* Pt<sub>3</sub>TiMn<sub>4</sub> [I4/mmm, tetragonal]: ML-DFT (r2SCAN) shear modulus 77 GPa
* Al<sub>2</sub>HgSiO<sub>6</sub> [C2, monoclinic]: ML-DFT (r2SCAN) shear modulus 58 GPa
* Cs6Rb2HfSnO8 [P-1]: ML-DFT (r2SCAN) shear modulus 10.2 GPa
* BiAu<sub>2</sub>Sr<sub>2</sub> [Cmmm, orthorhombic]: ML-DFT (r2SCAN) shear modulus 20.3 GPa
* La9Ta10Cu3Pt6W4 [P3m1]: ML-DFT (r2SCAN) shear modulus 44.3 GPa
* InLiSeS [C2/m, monoclinic]: ML-r2SCAN+rVV10 shear modulus 13.9 GPa
* Fe<sub>2</sub>YGeP [I4mm, tetragonal]: ML-DFT (r2SCAN) shear modulus 67 GPa
* Pt<sub>5</sub>Hf [P6<sub>3</sub>/mmc, hexagonal]: ML-DFT (PBEsol) shear modulus 89 GPa
* Ta7WGe16 [P63/mmc]: ML-DFT (r2SCAN) shear modulus 115 GPa
* ScZrSe [Cmcm]: ML-DFT (r2SCAN) shear modulus 50 GPa
* GaCoGd [Pnma, orthorhombic]: ML-DFT (r2SCAN) shear modulus 40.6 GPa
* NiGa2O4 [I41/amd]: ML-DFT (r2SCAN) shear modulus 81 GPa
* W<sub>5</sub>Ru<sub>2</sub>Ir<sub>5</sub>V<sub>12</sub> [R-3m, rhombohedral]: ML-DFT (r2SCAN) shear modulus 133 GPa
* Hf<sub>10</sub>InGe<sub>5</sub>Au<sub>6</sub> [P2, monoclinic]: ML-DFT (r2SCAN) shear modulus 55 GPa
* Ba2SbTa [Cm]: ML-r2SCAN+rVV10 shear modulus 9.7 GPa
* Be<sub>4</sub>La<sub>6</sub>O<sub>13</sub> [Cm, monoclinic]: ML-r2SCAN+U shear modulus 66 GPa
* MnPd2 [P-3m1]: ML-DFT (r2SCAN) shear modulus 57 GPa
* CdMgSb<sub>2</sub> [P2<sub>1</sub>2<sub>1</sub>2<sub>1</sub>, orthorhombic]: ML-DFT (r2SCAN) shear modulus 20.3 GPa
* Ta3FeNi2C [Fd-3m]: ML-DFT (r2SCAN) shear modulus 126 GPa
* GaCa<sub>2</sub>O<sub>2</sub>P [Fmmm, orthorhombic]: ML-DFT (r2SCAN) shear modulus 46.7 GPa
* Au<sub>2</sub>Y<sub>3</sub>Sb<sub>2</sub> [C2/m, monoclinic]: ML-r2SCAN+rVV10 shear modulus 35.4 GPa
* TiNiRhPt [C2/m]: ML-DFT (r2SCAN) shear modulus 112 GPa
* Ti<sub>5</sub>KTe<sub>8</sub> [C2/m, monoclinic]: ML-DFT (r2SCAN) shear modulus 24.9 GPa
* Ge<sub>3</sub>N<sub>4</sub> [Fd-3m, cubic]: ML-DFT (r2SCAN) shear modulus 178 GPa